CrTbO$_4$Br (C2/m, no. 12) | ML-r2SCAN meta-GGA | hole mass parallel to the c-axis 0.46 mₑ
AgTeF$_5$ (Pnma, no. 62) | ML-r2SCAN+rVV10 | hole mass parallel to the c-axis 10.7 mₑ
VTiTeO$_6$ (P4$_2$nm, no. 102) | ML-r2SCAN+U | hole mass parallel to the c-axis 15.4 mₑ
YbAsO4 (P-1) | ML-r2SCAN meta-GGA | hole mass parallel to the c-axis 7.5 mₑ
BaZnF$_5$ (P2$_1$/c, no. 14) | ML-r2SCAN+U | hole mass parallel to the c-axis 7.0 mₑ
Ag$_9$Sb$_2$Te$_3$F$_9$ (C2/c, no. 15) | ML-r2SCAN+rVV10 | hole mass parallel to the c-axis 1.19 mₑ
SnCo$_2$Ge$_6$Se$_2$O$_{11}$ (Pca2$_1$, no. 29) | ML-r2SCAN+rVV10 | hole mass parallel to the c-axis 7.1 mₑ
Yb$_2$RbF$_7$ (Cmmm, no. 65) | ML-r2SCAN meta-GGA | hole mass parallel to the c-axis 13.4 mₑ